Machine-learning estimates, not calculations

When an As atom occupying an O lattice site complexed with a Be atom occupying a Hf lattice site in ferroelectric orthorhombic hafnium dioxide is calculated with estimated HSE06 (remark: shallow levels aren't counted), the (−/+) thermodynamic transition level below the conduction band edge is 3.17 eV.